Surrogate-model predictions

| Crystal | Space group | System | Method | Result |
|---|---|---|---|---|
| 4H-SiC | P63mc | complex of O at a site normally held by C and Bi substituting for Si at nearest-neighbour separation | estimated HSE06 | binding energy (positive if they attract) (Bi_Si(-1) + O_C(+1) → Bi_Si–O_C(0)) 2.29 eV |
| monoclinic HfO2 | - | Ta in place of one Hf atom next to a Co interstitial | ML-estimated HSE06 | defect-pair binding energy for Ta_Hf(0) + Co_i(-1) → Ta_Hf–Co_i(-1) 0.55 eV |
| monoclinic ZrO2 | - | In_Zr-P_O pair | ML-estimated HSE06 | binding energy (attraction positive) for In_Zr(-1) + P_O(-1) → In_Zr–P_O(-2) 0.22 eV |
| diamond cubic Si | Fd-3m | Pd_Si-Si_i complex | surrogate HSE06 | binding energy when E_F lies at mid-gap 2.3 eV |
| bixbyite In2O3 | Ia-3 | nearest-neighbour configuration of a single Ge atom replacing In and substitutional Ge on the In site | ML-estimated HSE06 | Fermi-level-dependent binding energy at mid-gap -0.3 eV |
| wurtzite GaN | - | interstitial Be beside Ge substituting for Ga | ML-estimated HSE06 | defect-pair binding energy for Ge_Ga(+1) + Be_i(+2) → Ge_Ga–Be_i(+3) -1.04 eV |
| α-Al2O3 | - | O vacancy and Na on the Al sublattice side by side | ML-estimated HSE06 | binding energy for Na_Al(-2) + v_O(0) → Na_Al–v_O(-2) 0.61 eV |
| wurtzite ZnO | P63mc | first-neighbour pair formed by a single Be atom replacing Zn and the Te-on-O substitution | estimated HSE06 | binding energy with the Fermi level at mid-gap 0.68 eV |